Machine-learning estimates, not calculations

crystal, symmetry, system, theory, remark, result
diamond-cubic germanium, -, complex of substitutional Zr and substitutional vanadium, estimated DFT-HSE06, shallow levels aren't counted, (+1/-1) level relative to the valence band maximum 0.41 eV
silicon, -, nearest-neighbour pair of a single Ni interstitial and the Pt_Si substitutional defect, estimated HSE06, shallow levels aren't counted, +1/0 charge-state transition energy above the VBM 0.25 eV
o-HfO2, Pca21, Lu on Hf's site next to Sr on Hf's site, estimated HSE06, -, binding energy (positive if they attract) (Lu_Hf(-1) + Sr_Hf(0) → Lu_Hf–Sr_Hf(-1)) 0.22 eV
diamond (C), -, "complex of Be in place of one C atom and an extra, interstitial N atom", estimated HSE06, shallow levels aren't counted, thermodynamic charge transition level (-1/-2) from the valence band 5.08 eV
ZnS, F-43m, "Si migration by the vacancy mechanism, zinc-blende, on Zn's site, paired with a vacancy of Zn, charge -2", ML-r2SCAN, -, migration energy 1.74 eV
garnet Y3Al5O12, -, vacancy-mediated Cl_O (V_O partner) with charge +3, ML-estimated HSE06, -, migration energy 2.1 eV
rhombohedral LaAlO3, R-3c, interstitial Fe and a single Fe interstitial on neighbouring sites, ML-estimated HSE06, shallow levels aren't counted, transition level above valence band (+1/0) 3.98 eV
"hafnon, HfSiO4", -, interstitial Se atoms with charge 0, estimated r2SCAN, -, migration barrier 0.37 eV
HfZrO4, Pc, "Y substituting for Zr beside a B atom occupying a Hf site, an ordered alloy", ML-HSE06, shallow levels aren't counted, (0/-2) level measured from the valence band maximum 1.43 eV
4H-SiC, -, Te-on-Si substitution next to one As atom in place of a host Si atom, estimated HSE06, shallow levels aren't counted, +1/0 thermodynamic level (from VBM) 3.08 eV
zinc-blende GaAs, -, As_Ga-Fe_i complex, surrogate HSE06, shallow levels aren't counted, thermodynamic charge transition level (+1/0) from the valence band 0.71 eV
cubic BN, -, Ge_B-Be_i complex, ML-predicted HSE06, shallow levels aren't counted, energy of the +1/0 transition below the conduction band bottom 0.62 eV
Cu2O, Pn-3m, nearest-neighbour configuration of the F-on-O substitution and the Sn-on-Cu substitution, ML-predicted HSE06, -, defect-pair binding energy for F_O(-1) + Sn_Cu(+1) → F_O–Sn_Cu(0) 1.39 eV
TiO2, P42/mnm, "migration of interstitial Fe, rutile, charge +1", ML-r2SCAN, -, kinetic barrier to long-range diffusion 0.65 eV
Sc2O3, Ia-3, "Fe migration by the interstitial mechanism, bixbyite, charge +2", estimated r2SCAN, -, migration barrier 1.39 eV
zinc-blende CdTe, F-43m, Ni interstitial and a single I atom replacing Te on neighbouring sites, surrogate HSE06, -, complex binding energy with E_F at the valence band's top -0.83 eV
monoclinic ZrO2, P21/c, C_Zr-Cu_i complex, estimated HSE06, -, pair binding energy for a Fermi level at the host's own trapped hole's level 0.56 eV
GaP, F-43m, "Pt_i in the 0 charge state, zinc-blende", estimated r2SCAN, -, diffusion barrier 0.69 eV
α-Al2O3, -, complex of the N interstitial and C occupying one Al site at nearest-neighbour separation, surrogate HSE06, shallow levels aren't counted, transition level above valence band (+3/+2) 1.11 eV
GaN, -, "interstitial Co, q = 0, wurtzite", ML-predicted r2SCAN, -, diffusion barrier 0.65 eV
2H-MoS2, P63/mmc, Br_S-H_i pair, ML-HSE06, -, binding energy (positive if they attract) (Br_S(+1) + H_i(+1) → Br_S–H_i(+2)) -0.42 eV
β-Ga2O3, C2/m, Hf occupying one Ga site directly beside one As atom in place of a host Ga atom, estimated HSE06, -, binding energy (positive if they attract) (between neutral defects) 0.19 eV
"In0.5Ga0.5As, with In and Ga in alternate (001) planes (the real alloy is mostly random)", -, barium in place of one gallium atom next to titanium substituting for gallium, ML-HSE06, -, association energy for Ba_Ga(-1) + Ti_Ga(+1) → Ba_Ga–Ti_Ga(0) 0.38 eV
zinc-blende InP, F-43m, extra Mn atom between lattice sites directly beside a single Mg atom replacing In, ML-predicted HSE06, -, binding energy for all-neutral constituents 1.6 eV
cubic Y2O3, -, As_O-Ca_Y complex, estimated HSE06, -, binding energy (positive if they attract) (As_O(+2) + Ca_Y(-1) → As_O–Ca_Y(+1)) 1.21 eV
w-AlN, -, complex of Ta at an Al site and Y in place of one Al atom, estimated HSE06, -, energy released by the reaction Ta_Al(+2) + Y_Al(0) → Ta_Al–Y_Al(+2) 0.11 eV
"SiGe, ordered as zinc blende (the real alloy is random)", -, vacancy of Si next to interstitial Cr, estimated HSE06, shallow levels aren't counted, 0/-1 charge-state transition energy above the VBM 0.57 eV
wurtzite BeO, -, complex of barium at a beryllium site and yttrium in place of one beryllium atom, ML-estimated HSE06, -, binding energy (positive if they attract) (between neutral defects) 0.8 eV
bixbyite In2O3, -, B on In's site next to Be on In's site, ML-estimated HSE06, -, binding energy with pair and constituents neutral 0.43 eV
InGaZnO4, P2/m, "nearest-neighbor pair of an extra, interstitial O atom and B substituting for In, an ordered alloy", estimated HSE06, -, association energy for B_In(0) + O_i(0) → B_In–O_i(0) 0.73 eV
zinc-blende ZnTe, -, nearest-neighbour configuration of P on the Te sublattice and the Sn_Zn substitutional defect, ML-HSE06, -, energy gain upon P_Te(-1) + Sn_Zn(0) → P_Te–Sn_Zn(-1) 0.3 eV